Machine-learning estimates, not calculations

Calculations on Im-3m Ta (110) deposited on Pnma LaInO3 (001) with estimated r2SCAN+rVV10 (remark: this method failed a lab check: work of separation) yield a work per unit area to separate the interface into two free surfaces of 3.72 J/m2. Calculations on Pm-3m HoTl (110) deposited on C2221 Y3TaO7 (100) with estimated r2SCAN+rVV10 (remark: this method failed a lab check: work of separation) yield a work per unit area to separate the interface into two free surfaces of 1.8 J/m2. With estimated r2SCAN+rVV10, we obtain for Pmmn RuB2 (110) deposited on I4mm Pb2ZrTiO6 (100) [perovskite (110)] (remark: this method failed a lab check: work of separation) a work per unit area to separate the interface into two free surfaces of 2.09 J/m2. With estimated r2SCAN+rVV10, we obtain for Pm-3m YPd3 (100) deposited on I41/amd Sn (110) a work per unit area to separate the interface into two free surfaces of 3.01 J/m2. Calculations on Fm-3m Cu (111) deposited on Pm-3m VRh3 (100) with estimated r2SCAN+rVV10 yield a work per unit area to separate the interface into two free surfaces of 4.05 J/m2. Calculations on I-42d AgAlTe2 (101) deposited on F-43m TbNiSb (110) with estimated r2SCAN+rVV10 yield a work per unit area to separate the interface into two free surfaces of 1.09 J/m2. With estimated r2SCAN+rVV10, we obtain for Zn(0001) on SiO2(0001) (quartz structure) (remark: this method failed a lab check: a work of adhesion's change between two substrates) a reversible work per unit area to separate the interface into two free surfaces of 0.21 J/m2. With estimated r2SCAN+rVV10, we obtain for R-3m MoB2(01-12) on Fm-3m TaN(100) a work per unit area to separate the interface into two free surfaces of 3.58 J/m2. With estimated r2SCAN+rVV10, we obtain for Fm-3m CoO (100) deposited on F-43m AgI (110) a work per unit area to separate the interface into two free surfaces of 0.42 J/m2. With estimated r2SCAN+rVV10, we obtain for P-3m1 SiTe2(01-11) on Fddd TiSi2(111) a work per unit area to separate the interface into two free surfaces of 1.05 J/m2. With estimated r2SCAN+rVV10, we obtain for Fm-3m ScSb (100) deposited on I4/mmm Ca2ZnN2 (001) (remark: this method failed a lab check: work of separation) a work per unit area to separate the interface into two free surfaces of 0.72 J/m2. Calculations on Sr (111) on TaC (110) (rock salt type) with estimated r2SCAN+rVV10 (remark: this method has passed no lab check, and failed one on pairs that react) yield a reversible work per unit area to separate the interface into two free surfaces of 2.77 J/m2. Calculations on Fm-3m Ir (100) deposited on P42/mnm MgSb2O6 (001) with estimated r2SCAN+rVV10 (remark: this method failed a lab check: work of separation) yield a work per unit area to separate the interface into two free surfaces of 3.07 J/m2. With estimated r2SCAN+rVV10, we obtain for P-6m2 WN (10-10) deposited on P63/mmc Hf2S (10-12) a work per unit area to separate the interface into two free surfaces of 3.85 J/m2. Calculations on R-3m As (0001) deposited on P42/mnm MgF2 (100) with estimated r2SCAN+rVV10 (remark: this method failed a lab check: work of separation) yield a work per unit area to separate the interface into two free surfaces of 0.2 J/m2. Calculations on Ni(111) on Al2SiO5(101) (andalusite structure) with estimated r2SCAN+rVV10 (remark: this method failed a lab check: a work of adhesion's change between two substrates) yield a reversible work per unit area to separate the interface into two free surfaces of 0.97 J/m2.